Predictions of a model fitted to DFT for possibly hypothetical materials (not first-principles results)

Th(SO₄)(OH)₂ (space group No. 62) by ML-DFT (r2SCAN) => average electron effective mass 22.8 m0
KNa₄Ca₃PuBr₁₅ (space group No. 51) by ML-r2SCAN+rVV10 => average electron effective mass 17.1 m0
PSI (space group P21/c) by ML-r2SCAN+rVV10 => average electron effective mass 1.13 m0
Cd₂Mn₂O₇ (space group No. 127) by ML-DFT (r2SCAN) => average electron effective mass 3.0 m0